Task: estimate the ML-r2SCAN+rVV10 result for Bi2AgSr in P4/nmm.
Answer: estimated band gap 0.00 eV

Task: estimate the ML-DFT (r2SCAN) result for Os3Ir on amorphous HfSiO4 (remark: a learned potential made the glass).
Answer: rigid work of separation 1.09 J/m^2

Task: estimate the ML-r2SCAN+rVV10 result for glassy SiO2/ZnO-doped SnO2 (15 mol% SiO2 and 3 mol% ZnO) (remark: a learned potential made the glass).
Answer: modulus of elasticity in tension 113 GPa

Q: What does ML-DFT (r2SCAN) give for Ca2YFe10As6P2 in Pm?
A: The enthalpy of formation is -0.53 eV per atom.

Task: estimate the ML-r2SCAN+rVV10 result for K3Ag3Sb2 in R-3m (temperature: 300).
Answer: isotopically pure average lattice thermal conductivity at 300 K (r2SCAN, BTE) 0.74 W/m·K

Task: estimate the ML-DFT (r2SCAN) result for Rh2Hf3C2 (001) in I4/mmm.
Answer: E_vac − E_F 3.74 eV

Q: What does ML-DFT (r2SCAN) give for Pd3PtAg2 in P21/m?
A: The bulk modulus is 165 GPa.

Task: estimate the ML-r2SCAN+rVV10 result for Cu8CdMg3Ge4Te4Se12 in C2/m.
Answer: direction-averaged coefficient of linear thermal expansion (CLTE) at 300 K 9.4 ppm/K

Q: What does an ML model of the study of a defect (r2SCAN, against HSE06's band edges, with one trapped carrier's self-interaction removed) give for Li at an interstitial site in GaBeSiBN4 in I-4 (remark: further charges may be stable)?
A: The E_form (mid-gap Fermi level, growth conditions favoring the defect) is 2.69 eV.

Task: estimate the ML-DFT (r2SCAN) result for Zn9GeS10 (110) in C222_1.
Answer: specific surface energy 0.43 J/m^2

Q: What does ML-DFT (r2SCAN) give for the (Ga_N + N_Ga) defect complex in Ga2Ti3N in Immm (charge: 0)?
A: The close anti-site pair energy is 3.84 eV.

Q: What does ML-r2SCAN+U give for Ti2NbP3O12 in R-3c?
A: The m_e* is 11.1 m_e.

Q: What does ML-r2SCAN+D4 give for SnZnSrSe4 in Pnnm?
A: The bulk modulus is 35.2 GPa.

Q: What does ML-r2SCAN+U give for CsCeCr2O8 in C2/m?
A: The m_e* is 2.10 m_e.

Q: What does ML-r2SCAN+rVV10 give for PtS2 monolayer supported on PdTe2?
A: The unrelaxed W_sep is 0.27 J/m^2.

Task: estimate the ML-hybrid DFT (HSE06) result for PbV2CaSrO8 in P1.
Answer: estimated band gap 4.37 eV